Estimates, from a fitted model

# ML-estimated lattice constant a [Å]; ML-estimated energy of formation [eV/atom]; ML-estimated Debye temperature θ_D [K]
Yb<sub>6</sub>Si<sub>43</sub>W<sub>4</sub> (P6<sub>3</sub>/mcm): 8.2 -0.24 465
Dy<sub>6</sub>Al<sub>2</sub>Co (P-62m): 9.7 -0.32 225
Al0.85Ga0.15As (F-43m): 6.03 -0.57 376
Os4Cu3NdS12 (No. 204): 9.5 -0.64 302
Rh2.456Mg0.704Pb0.798Sn0.042 (Pm-3m): 4.45 -0.29 265
GdSnPt (P-62m): 7.5 -1.1 234
KAl<sub>5</sub>H<sub>5</sub> (P6<sub>4</sub>22): 8.6 -0.10 450
AsH<sub>3</sub>Mn<sub>7</sub>C<sub>3</sub>O<sub>16</sub> (P6<sub>3</sub>mc): 7.7 -1.7 422
NbB<sub>7</sub>As<sub>2</sub> (Pa-3): 5.93 -0.28 643
Na<sub>3</sub>LiPt<sub>2</sub> (R-3c): 5.90 -0.30 231
Gd<sub>0.03</sub>La<sub>2.97</sub>TiSb<sub>5</sub> (P6<sub>3</sub>/mcm): 9.8 -1.1 232
YMn2.44Pt11.62In4.98Sb2.96 (Fd-3m, No. 227): 8.4 -0.60 186
CaCo<sub>3</sub> (R-3m): 4.95 -0.04 314
YbNi3C (Pm-3m): 3.98 -0.36 279
Sr<sub>2</sub>CaRuO<sub>6</sub> (I4/m): 6.03 -2.5 412
Ce<sub>3</sub>Ni<sub>2</sub>B<sub>2</sub>O<sub>3</sub> (I4/mmm): 4.19 -2.1 368
Al4Ru2O9 (P-3c1): 6.4 -2.6 696
Y<sub>3</sub>CoAlO<sub>7</sub> (P6<sub>3</sub>): 8.7 -3.4 515
TmPdBi (F-43m): 6.6 -1.0 207
CaZnPF (P4/nmm): 3.94 -2.1 429
MgZnSn<sub>2</sub> (Fm-3m): 6.7 -0.14 221
La<sub>3</sub>Al<sub>5</sub>O<sub>12</sub> garnet: 11.6 -3.6 611
BaAgF<sub>3</sub> (Pm-3m): 4.42 -2.9 228
Sc<sub>0.02</sub>Ta<sub>0.98</sub>Al<sub>3</sub> (I4/mmm): 3.84 -0.32 525
KTbSe<sub>2</sub> (Fm-3m): 4.28 -2.0 237
NaSr<sub>2</sub>Nb<sub>3</sub>O<sub>10</sub> (P4/mmm): 4.02 -3.0 462
Ti<sub>0.9137</sub>Sc<sub>0.0283</sub>Fe<sub>1.902</sub>Mo<sub>0.156</sub> (P6<sub>3</sub>/mmc): 5.19 -0.24 481
BaGdTiFeO<sub>6</sub> (Pm-3m): 4.24 -3.1 456
CsY3F10 (P63mc): 7.7 -4.3 348
Zn<sub>9.8784</sub>Al<sub>0.4116</sub>Co<sub>2.66</sub> (I-43m): 8.6 -0.14 358
SnGeF<sub>6</sub> (R-3): 7.1 -2.5 233
SrFe<sub>0.15</sub>Ni<sub>0.85</sub>O<sub>3</sub> (Pm-3m): 4.42 -1.9 419